Fm-3m Co2FeAl(111) on P4/nmm LaOF(101) was studied in ML-r²SCAN+rVV10 with HSE06 band edges (remark: this method failed a lab check), where its n-type SBH equals 2.7 eV.
A neutral Mg vacancy in BaMg10In2Sn (R3m) (Mg-rich) was studied in ML-r2SCAN meta-GGA, where its E_form equals 0.3 eV.
Within ML-HSE06 hybrid DFT, Gd2ScHgBiS7 (P212121) is found to have an estimated band gap of 2.4 eV.
Within ML-r2SCAN meta-GGA, ScAlBi2O6 (#198) is found to have a high-frequency dielectric constant of 5.3.
Within ML-r2SCAN meta-GGA, a neutral Co vacancy in CoNi7Si8 (P-1) (Co-rich) is found to have an E_form of 2.2 eV.
HfO2 covered by BaCo was studied in ML-r2SCAN meta-GGA (remark: a learned potential made the glass), where its unrelaxed W_sep equals 2.2 J m-2.
Within ML-r2SCAN meta-GGA, SrNiPt5 (#139) is found to have a bulk modulus of 171 GPa.
the RuO2/GaN(0001) contact was studied in ML-r²SCAN with HSE06 band edges (remark: this method failed a lab check), where its n-type SBH equals 1.1 eV.
a Ta(110) contact to PbSe(110) was studied in ML-r²SCAN+rVV10 with HSE06 band edges (remark: this method failed a lab check), where its n-type SBH equals -0.2 eV.
Within ML-HSE06 hybrid DFT, BaLaAsS (#160) is found to have a high-frequency dielectric constant of 7.5.
Within ML-r²SCAN+rVV10, W(110) on BP(110) (zinc blende structure) (remark: this method failed a lab check) is found to have a work of separation (WoS) of 3.7 J m-2.
C18H8Al2N4O4 (#2) was studied in ML-HSE06 hybrid DFT, where its estimated band gap equals 2.6 eV.
Within ML-r2SCAN meta-GGA, a-Si0.69Mg0.13B0.1Sn0.08O0.799N0.681 (remark: a learned potential made the glass) is found to have a static dielectric constant of 8.
1L HfSe2 on an Al(110) electrode was studied in ML-r²SCAN+rVV10, where its unrelaxed work of adhesion equals 0.6 J m-2.
Na4Ga3Ge3O12F (#218) (at 300 K) was studied in ML-r2SCAN meta-GGA, where its isotopically pure lattice thermal conductivity equals 4 W/(m·K).
NaBr·2H2O (P21/c) was studied in ML-r²SCAN+rVV10, where its electron effective mass equals 0.4 m₀.
Within ML-r2SCAN meta-GGA, K3Be3Ga6N17 (Fdd2) is found to have a hole eff. mass of 4 m₀.
amorphous Zr55Al34Si11 oxide was studied in ML-r²SCAN+rVV10 (remark: a learned potential made the glass), where its formation energy equals -3.4 eV atom⁻¹.
Within ML-r2SCAN meta-GGA, amorphous 41ZnO·17.9Ga2O3·30.8WO3·10.3In2O3 (remark: a learned potential made the glass) is found to have a static dielectric constant of 12.
Within ML-r²SCAN with HSE06 band edges, a tellurium vacancy (V_Te) in AgGaTeS (#24) (in the growth that favours it most) (remark: further charges may be stable) is found to have an E_form (EF at midgap) of 1.8 eV.
Tl2LiF4 (#64) was studied in ML-r²SCAN and HSE06, where its high-frequency dielectric constant equals 3.2.
Within an ML model of a dielectric-dependent hybrid + spin-orbit coupling, the LaAlxLu1−xO3 (x = 0.25)/PbHfxTi1−xO3 (x = 0.5) heterojunction on SrTiO3(001) (remark: this method failed a lab check) is found to have a valence band discontinuity ΔEv (positive if higher in the first layer) of -0.4 eV.
Si on V's site in LaVO4 (P21/c) was studied in ML-r²SCAN with HSE06 band edges (remark: further charges may be stable), where its (0/-1) level relative to the valence band maximum equals 1.3 eV.
Au3Nb on amorphous SiO2 was studied in ML-r2SCAN meta-GGA (remark: a learned potential made the glass; this method failed a lab check), where its effective work function equals 4.5 eV.